# Values estimated by a neural network for known or invented materials

We ran ML-r2SCAN with HSE06 band edges on C on N's site in Ca3BiN (Pm-3m) (remark: further charges may be stable) and found that its acceptor ionization energy (0/-) is 0.5 eV.
We ran ML-r2SCAN with HSE06 band edges on a bromine-for-oxygen substitution in MgTa$_{2}$O$_{6}$ (magnesium ditantalate) (Pm-3) (remark: further charges may be stable) and found that its acceptor ionization energy (0/-) is 4.3 eV.
We ran ML-r2SCAN with HSE06 band edges on O vacancy in Ca8Nb6Ni4O27 (C2/m) (remark: further charges may be stable) and found that its acceptor ionization energy (0/-) is 3.8 eV.
When a sulfur interstitial in Ca$_{6}$Dy$_{4}$As$_{6}$S$_{3}$ (C2/m) is calculated with ML-HSE06 (remark: further charges may be stable; 4f levels left out), the acceptor ionization energy (0/-) is 0.6 eV.
When a tin-for-antimony substitution in half-Heusler TbPtSb is calculated with ML-r2SCAN with HSE06 band edges (remark: further charges may be stable; 4f levels left out), the acceptor ionization energy (0/-) is 0.0 eV.
When a carbon-for-nitrogen substitution in MgSnN$_{2}$ (magnesium tin nitride) (P3m1) is calculated with ML-r2SCAN+rVV10 with HSE06 band edges (remark: further charges may be stable), the acceptor ionization energy (0/-) is 1.3 eV.
When a germanium-for-arsenic substitution in MgSiAs$_{2}$ (magnesium silicon arsenide) (I-42d) is calculated with ML-HSE06 (remark: further charges may be stable), the acceptor ionization energy (0/-) is 0.8 eV.
We ran ML-r2SCAN with HSE06 band edges on a chromium-for-indium substitution in InPS$_{4}$ (I-4) (remark: further charges may be stable) and found that its acceptor ionization energy (0/-) is 2.0 eV.
We ran ML-r2SCAN with HSE06 band edges on an iron-for-niobium substitution in Mg$_{2}$NbN$_{3}$ (C2/c) (remark: further charges may be stable) and found that its acceptor ionization energy (0/-) is 1.0 eV.
When a nitrogen-for-oxygen substitution in Mg$_{2}$SiO$_{4}$ (dimagnesium silicate) (Cmc2$_{1}$) is calculated with ML-HSE06 (remark: further charges may be stable), the acceptor ionization energy (0/-) is 2.3 eV.
When a hydrogen interstitial in MgLaO$_{4}$·H$_{2}$O (P-1) is calculated with ML-r2SCAN with HSE06 band edges (remark: further charges may be stable), the acceptor ionization energy (0/-) is 2.2 eV.
When Mg on Ga's site in GaTeCl (Pnnm) is calculated with ML-r2SCAN+rVV10 with HSE06 band edges (remark: further charges may be stable), the acceptor ionization energy (0/-) is 0.9 eV.